Estimates for ideal, clean interfaces

Mo2N(100) [I4_1/amd]/FeCo(110) [Pm-3m] stack by estimated r2SCAN+rVV10 → work of separation (WoS) 3.88 J m⁻²